Properties predicted by machine learning (not calculations).

At the ML-r2SCAN+U and HSE06 level, Fe₂ZrO₅ [C2/c, no. 15] shows an electronic polarizability volume of 12.6 Å³ per formula unit.

At the ML-r2SCAN+rVV10 shifted to the HSE06 gap level, LaBiRuO₅ [P1̄, no. 2] shows an Abbe value of 7.4.